Estimated by a model fitted to DFT

P4/nmm LaOBr (001) on top of R-3m RbSmS2 (0001); surrogate r²SCAN+rVV10; ideal work of separation (W_sep) 0.18 J m⁻²
Pnnm NiSb2 (010) on top of Cmcm Ta3N5 (001); surrogate r²SCAN+rVV10 (remark: this method failed a lab check: work of separation); ideal work of separation (W_sep) 1.13 J m⁻²
P-6m2 TaN (10-11) on top of C2/m CoGe (110); surrogate r²SCAN+rVV10; ideal work of separation (W_sep) 4.04 J m⁻²
P31c Si3N4 (10-10) on top of Pnma CaTiO3 (100); surrogate r²SCAN+rVV10; ideal work of separation (W_sep) 2.67 J m⁻²